None of the values below was calculated or measured; each is a machine-learned estimate of what the named method would yield. Some random noise has been added.

Method: surrogate r2SCAN+rVV10; property: interfacial work of separation (both surfaces relaxed, impurity retained by the one that binds it more strongly); structure: rock salt-type MgO(001) covered first with N at an areal density of 7.6 nm^-2 and then with CoAl(110) (remark: this method failed a lab check: a work of adhesion's change between two substrates); value: 1.6 J/m2.
Surrogate r2SCAN | the Ir(001)/wurtzite-type ZnO(10-10) junction incorporating 11.9 atoms/nm² of Al (remark: not checked against measurements) | relaxed work of separation (impurity left on the energetically preferred surface) | 2.18 J/m²
According to surrogate HSE06, the pair stabilization energy (energy saved by combining two neutral defects into a neutral complex) for a pair of adjacent defects in monolayer WS2 comprising an added O atom on top of the layer and substitutional Sb on the S site equals 0.7 eV.
The table lists the surrogate HSE06 complex binding energy (sum of the two neutral formation energies minus that of the neutral pair) for a pair of adjacent defects in Ge comprising Mo at a site normally held by Ge and Al at an interstitial site as 2.3 eV.
We consider a layer of Cd(0001) on a substrate of HfC(001) (rock salt structure) with 1.0e15 atoms/cm² of Zr sandwiched between them (remark: this method has passed no lab check, and failed one on pairs that react), for which the surrogate r2SCAN+rVV10 work of separation (relaxed separated slabs minus the joined interface, per unit area, with the impurity on its preferred side) is about 2.7 J/m2.
The value we adopt for the surrogate HSE06 pair dissociation energy (energy needed to split the neutral pair into isolated neutral defects) of the Mo_Si substitutional defect next to an extra Co atom between lattice sites in Si is about 1.8 eV.
Surrogate HSE06 pair binding energy (energy of the isolated neutral defects minus that of the neutral pair) for one Si atom in place of a host O atom paired with Ta at a site normally held by Ce at nearest-neighbour distance in CeO2 (Fm-3m): 3.4 eV.
The short answer is that the surrogate r2SCAN relaxed separation work (lower of the values for leaving the impurity on the film or on the substrate) for V-ended aluminium diboride-type VB2(0001) coated with Cd(0001), with 7.4 atoms/nm² of Cl at the boundary (remark: not checked against measurements) is 0.09 J/m2.
Going by surrogate r2SCAN+rVV10, the relaxed work of separation (impurity left on the energetically preferred surface) for Al(111) deposited over N at a coverage of 0.96 ML on N-ended antiperovskite-type Ti3AlN(001) (remark: this method has passed no lab check, and failed one on pairs that react) should be 2.1 J/m2.
Turning to the nearest-neighbour configuration of F at an interstitial site and an interstitial O atom in α-Al2O3, the surrogate HSE06 binding energy (cost of moving the two defects far apart, all species neutral) amounts to about 0.5 eV.
For reference, the surrogate r2SCAN+rVV10 work of separation after relaxation for Zr-ended ZrB2(0001) (aluminium diboride structure) covered first with Ti at an areal density of 3.5 nm^-2 and then with Al3Sc(111) (remark: this method has passed no lab check, and failed one on pairs that react) is about 3.00 J/m2.
If surrogate HSE06 is used for a defect pair in SiGe, ordered as zinc blende (the real alloy is random) with Ru on the Ge sublattice next to the La-on-Si substitution, the resulting neutral-pair binding energy is about 2.0 eV.
